{"compound": "orthorhombic Ba4SeAu3", "space_group": "#25", "method": "ML-r2SCAN", "elastic constant C12 [GPa]": 24}